Estimates, from a fitted model

For each compound: ML-estimated static dielectric constant; ML-estimated melting point [K]; ML-estimated bulk modulus [GPa]; ML-estimated thermal conductivity [W/(m K)]; ML-estimated band gap [eV]
Pb3NiCr6Li6O25 = 10.6 1070 52 1.76 1.70
Ba2YbNbCe0.0169La0.0011O6.04 [Fm-3m, cubic] = 35.1 2541 138 3.07 3.86
Ti2Nd2O5Se2 = 30.6 1859 108 2.47 1.29
WSr3Cl2O5 = 8.8 1582 51 1.45 4.29
VNaSe2 = 12.9 1352 55 2.15 0.77
KAl0.35Te1.65S6 = 12.4 664 16.8 0.86 2.08
CaZr2(LaO4)2 = 26.2 2391 147 1.92 5.28
Pb0.4Sn0.6Se = 229 1145 51 1.02 0.20
PbSn0.33Ti0.67O3 = 502 1397 92 1.67 3.53
ZnH6C2Se2O6 = 5.6 525 19.8 1.21 4.41
CLiO = 5.5 899 40.3 4.17 4.12
TiRuCeO6 = 36.0 1688 157 3.38 1.14
Sr2Bi2O1.8S0.2Te3 [C2/m] = 44.3 1224 36.4 0.75 0.87
Sr4YBi6B3O19 = 26.8 1369 72 0.96 3.14
Cu4NaH4O3N2Br = 7.1 779 35.0 1.17 2.37
O3RuY [Pnma, orthorhombic] = 14.5 1982 189 4.08 0.73
Ba1.92Nd0.04Ce0.04MgGe1.88Si0.12O7 = 8.8 1767 85 1.94 5.23
Sb2S2O7 = 14.3 629 22.7 2.28 4.60
Tb2GeSeO4 = 14.8 1819 117 2.11 2.97
CrAgBiMoO8 = 24.2 1016 83 1.08 2.02
V3N5 [Imm2, orthorhombic] = 22.5 1659 189 16.4 0.60
SiLa12O20 = 21.1 2296 125 2.11 5.46
Se3Sb1.94As0.06S9 = 13.4 513 13.6 1.21 1.99
NaGeMo2O8 = 8.0 1108 43.0 2.96 3.92
Gd2MnFeO6 = 21.5 1980 169 2.74 1.25
Ti3Co2O8 = 20.8 1794 170 3.28 2.05
BaInSiO5H [P2_1/c, monoclinic] = 10.4 1588 85 2.30 4.30
AsTa3O9 = 32.0 1717 136 2.19 3.78
Cu2Eu2SrS6 = 14.8 1341 65 1.30 1.32
Sb3N5 = 20.3 947 59 11.4 1.69
SrTiBi2O6 = 139 1439 79 1.16 2.98
Ca0.96Na0.04Al2.17Si1.83O8 = 7.3 1859 97 2.82 7.34